ML-r²SCAN predicts that SiP4H8 (Pm) (remark: without LO-TO splitting) has a highest phonon wavenumber at q = 0 (without LO–TO splitting) of 2411 cm⁻¹.

ML-r²SCAN gives Cs8Sb4Sn (Pmc2_1, no. 26) (remark: without LO-TO splitting) a highest phonon wavenumber at q = 0 (without LO–TO splitting) of 162 cm⁻¹.

ML-r²SCAN predicts that AlIn3Si2Te2 (P1, no. 1) (remark: without LO-TO splitting) has a highest phonon wavenumber at q = 0 (without LO–TO splitting) of 424 cm⁻¹.

ML-r²SCAN predicts that AsF5K2O (I4mm, no. 107) (remark: without LO-TO splitting) has a highest phonon wavenumber at q = 0 (without LO–TO splitting) of 839 cm⁻¹.

ML-r²SCAN gives AmCrEuO6Sn (F-43m, no. 216) (remark: without LO-TO splitting) a highest phonon wavenumber at q = 0 (without LO–TO splitting) of 681 cm⁻¹.

ML-r²SCAN gives C8H3Br2NO2 (P-1, no. 2) (remark: without LO-TO splitting) a highest phonon wavenumber at q = 0 (without LO–TO splitting) of 3017 cm⁻¹.

ML-r²SCAN gives AsRhTh (F-43m, no. 216) (remark: without LO-TO splitting) a highest phonon wavenumber at q = 0 (without LO–TO splitting) of 167 cm⁻¹.

ML-r2SCAN+rVV10 gives AgBa3S6U (R-3c, no. 167) (remark: without LO-TO splitting) a highest phonon wavenumber at q = 0 (without LO–TO splitting) of 341 cm⁻¹.

ML-r²SCAN gives Rb3Mg5GaAu13 (Cmmm) (remark: without LO-TO splitting) a highest phonon wavenumber at q = 0 (without LO–TO splitting) of 255 cm⁻¹.

ML-r²SCAN predicts that Co5GaRh8Y6 (P4/mmm, no. 123) (remark: without LO-TO splitting) has a highest phonon wavenumber at q = 0 (without LO–TO splitting) of 254 cm⁻¹.

ML-r2SCAN+rVV10 predicts that K6InS4Cl (P63mc) (remark: without LO-TO splitting) has a highest phonon wavenumber at q = 0 (without LO–TO splitting) of 308 cm⁻¹.

ML-r2SCAN+U predicts that BaMn2N2O8 (R-3, no. 148) (remark: without LO-TO splitting) has a highest phonon wavenumber at q = 0 (without LO–TO splitting) of 1347 cm⁻¹.